# Surrogate-model predictions for possibly hypothetical materials (not calculations)

a-Si13.1In11.6Sn10.6O64.7 was studied in ML-r²SCAN (remark: a learned potential made the glass), where its static dielectric constant ε0 equals 10.5.